ZnSc₈ [I4/mmm, tetragonal]; ML-r2SCAN; E_f: 0.01 eV/atom
Hf₂Rh₆C [P3̄m1, trigonal], (0001) surface plane; an ML model of the study of adsorption in HSE06 (starting from r2SCAN's structures); oxygen adsorption energy calculated with the HSE06 hybrid functional: 0.19 eV